Machine-learning estimates, not calculations

## Ga2O3, C_O + V_O complex in the -2 charge state, β-phase
estimated r2SCAN results
energy barrier for diffusion (excluding formation): 3.57 eV

## c-In2O3, Na on In's site next to Y on In's site
ML-predicted HSE06 results
association energy for Na_In(-1) + Y_In(0) → Na_In–Y_In(-1): 0.14 eV

## ZnTe, Cd interstitial in charge state +2, zinc-blende
ML-predicted HSE06 results
hopping barrier for long-range diffusion: 0.56 eV

## monoclinic HfO2, one N atom in place of a host O atom adjacent to a vacancy on the Hf sublattice
ML-predicted HSE06 results
remark: shallow levels aren't counted
ε(+1/-2) − E_V: 2.68 eV

## ZrO2 (P42/nmc), Sb in interstitial configuration with charge +3, tetragonal
surrogate HSE06 results
migration enthalpy: 1.9 eV

## wurtzite ZnO (P63mc), Al_Zn-P_O complex
ML-predicted HSE06 results
charge-conserving binding energy for Al_Zn(+1) + P_O(+1) → Al_Zn–P_O(+2): -0.7 eV

## 2H-MoS2 (P63/mmc), vacancy on the molybdenum site paired with interstitial manganese
ML-predicted HSE06 results
binding energy (positive if they attract) (v_Mo(-2) + Mn_i(+2) → v_Mo–Mn_i(0)): 3.13 eV

## rutile SnO2, 1NN complex of Cu at an interstitial site with Sb occupying one Sn site
ML-predicted HSE06 results
remark: shallow levels aren't counted
transition level above valence band (+3/+2): 1.07 eV

## alpha-quartz GeO2, 1NN complex of La occupying one Ge site with the F interstitial
ML-HSE06 results
binding energy (positive if they attract) (between neutral defects): 1.68 eV

## diamond, As in place of one C atom next to interstitial Ni
ML-predicted HSE06 results
remark: shallow levels aren't counted
ε(+2/+1) referenced to the valence band edge: 0.82 eV

## bixbyite Y2O3, Ag_Y-N_i pair
ML-HSE06 results
remark: shallow levels aren't counted
ε(+3/+2) measured down from the conduction band edge: 5.46 eV

## Si (Fd-3m), As(Si) diffusing via V(Si) with charge -2, diamond-cubic
surrogate HSE06 results
migration barrier: 1.11 eV

## 3C-SiC (F-43m), Au_Si-Cr_i complex
surrogate HSE06 results
binding energy for E_F pinned at the valence band's top: 1.62 eV

## germanium, extra Li atom between lattice sites as a nearest neighbour of Bi at a site normally held by Ge
ML-predicted HSE06 results
remark: shallow levels aren't counted
position of the +2/0 level above the VBM: 0.58 eV

## litharge-type SnO, Ga_Sn-Hf_Sn complex
ML-HSE06 results
neutral complex dissociation energy: 0.06 eV

## α-quartz SiO2, Ba on Si's site next to a vacancy of Si
surrogate HSE06 results
binding energy (positive if they attract) (Ba_Si(0) + v_Si(0) → Ba_Si–v_Si(0)): 4.95 eV

## sinoite (Si2N2O), substitutional F on the O site immediately neighbouring a single Mg atom replacing Si
ML-predicted HSE06 results
remark: shallow levels aren't counted
ε(+1/0) − E_V: 0.58 eV

## rutile TiO2 (P42/mnm), N_O substitution paired with interstitial Ni
ML-predicted HSE06 results
remark: shallow levels aren't counted
position of the 0/-1 level above the VBM: 2.84 eV

## wurtzite BeO, 0 state of P_O + V_O complex
ML-estimated HSE06 results
activation energy for migration: 4.69 eV

## wurtzite AlN, Fe on the Al sublattice as a nearest neighbour of the Mn-on-Al substitution
ML-HSE06 results
remark: shallow levels aren't counted
-1/-2 transition level relative to the CBM (downward): 1.54 eV

## zircon, ZrSiO4, one Ag atom in place of a host Zr atom in the first coordination shell of substitutional W on the Si site
surrogate HSE06 results
remark: shallow levels aren't counted
transition level above valence band (0/-1): 1.52 eV

## tungstenite (WS2) (P63/mmc), Ba on W's site next to interstitial S
estimated HSE06 results
remark: shallow levels aren't counted
-1/-2 level relative to the VBM: 0.9 eV

## h-BN (P63/mmc), nearest-neighbour configuration of the N-on-B substitution and substitutional Si on the N site
surrogate HSE06 results
remark: shallow levels aren't counted
ε(+3/+2) − E_V: 0.01 eV

## rock-salt TiN, Be on N moving with a neighbouring V_N
ML-predicted r2SCAN results
long-range migration barrier: 3.68 eV